Learned estimates of DFT results for known or invented materials.

We ran ML-r2SCAN on MgMn3Pt12 [P4/mmm] and found that its cohesive energy is 5.50 eV/atom.